Compound	Functional	Remark	per-atom formation energy [eV/atom]
amorphous aluminum-germanium-tellurium-selenium (12 at.% Al, 9 at.% Ge, 64 at.% Te and 15 at.% Se)	ML-r2SCAN+D3	a learned potential made the glass	-0.11
a-Ge36.2O46.6N17.2	ML-DFT (r2SCAN)	a learned potential made the glass	-1.61
amorphous antimony-tellurium-selenium (6 at.% Sb, 19 at.% Te and 75 at.% Se)	ML-r2SCAN+D3	a learned potential made the glass	0.07
amorphous Al48Y28Ti14Sb10 oxide	ML-DFT (r2SCAN)	a learned potential made the glass	-3.18
amorphous silicon-tellurium (24 at.% Si and 76 at.% Te)	ML-r2SCAN+D3	a learned potential made the glass	0.04
amorphous silicon-arsenic-tellurium-sulfur (33 at.% Si, 5 at.% As, 56 at.% Te and 6 at.% S)	ML-r2SCAN+D3	a learned potential made the glass	-0.03
amorphous antimony-tellurium (27 at.% Sb and 73 at.% Te)	ML-r2SCAN+D3	a learned potential made the glass	0.03
a-Si19Ta12.5Y4.3O41.1N23.1	ML-DFT (r2SCAN)	a learned potential made the glass	-2.26
amorphous Si41Ta36Al23 oxide	ML-DFT (r2SCAN)	a learned potential made the glass	-2.95
a-Ge31.6Y2.5Mg1.4O56.8N7.7	ML-DFT (r2SCAN)	a learned potential made the glass	-2.01
amorphous Al50Si29Mg14Ti7 oxide	ML-DFT (r2SCAN)	a learned potential made the glass	-3.04
a-Sr23.8Si15.4La2.5O58.3	ML-DFT (r2SCAN)	a learned potential made the glass	-3.21